Surrogate-model predictions.

Calculations on the Sr₄Rh₂CuZn(101̄3) surface [P6̄m2, #187] with ML-DFT-r2SCAN yield a ΔE_H* (r2SCAN) of -0.7 eV.